Surrogate-model predictions

ML-HSE06 predicts that a complex of a P_Si substitution and an extra, interstitial nitrogen atom in hafnon, HfSiO4 has an energy gain upon P_Si(-3) + N_i(-2) → P_Si–N_i(-5) of -0.82 eV.

estimated HSE06 predicts that the nearest-neighbour pair of one O atom in an interstitial position and the Ga-on-Zr substitution in monoclinic ZrO2 [P21/c] has a charge-conserving binding energy for Ga_Zr(-1) + O_i(+1) → Ga_Zr–O_i(0) of 0.96 eV.

surrogate HSE06 predicts that the 1NN complex of the Ba-on-Ga substitution with the Cl_i defect in wurtzite GaN has a complex binding energy, Ba_Ga(-1) + Cl_i(0) → Ba_Ga–Cl_i(-1) of 0.63 eV.

ML-estimated HSE06 gives Sr in place of one Zr atom paired with a Ta atom occupying a Hf site in Hf0.5Zr0.5O2 in hafnia's polar orthorhombic form, with Hf and Zr in alternate (001) planes an energy released by the reaction Sr_Zr(-2) + Ta_Hf(-3) → Sr_Zr–Ta_Hf(-5) of -0.5 eV.

ML-estimated HSE06 predicts that a nearest-neighbor pair of Na replacing a Mo atom and F at a S site in 2H-MoS2 [P63/mmc] has a binding energy (positive if they attract) (F_S(+1) + Na_Mo(-1) → F_S–Na_Mo(0)) of 2.15 eV.

ML-estimated HSE06 predicts that a nearest-neighbor pair of W on the In site and K in place of one In atom in InGaZnO4 [P2/m] (an ordered alloy) has a binding energy evaluated at the valence band's top of 0.18 eV.

surrogate HSE06 predicts that interstitial Cr next to interstitial O in silicon has a binding energy, neutral complex from neutral partners of 0.55 eV.

surrogate HSE06 gives the nearest-neighbour configuration of Be at a site normally held by Zn and Li occupying one Zn site in B4 ZnO an energy gain upon Be_Zn(0) + Li_Zn(-1) → Be_Zn–Li_Zn(-1) of 0.03 eV.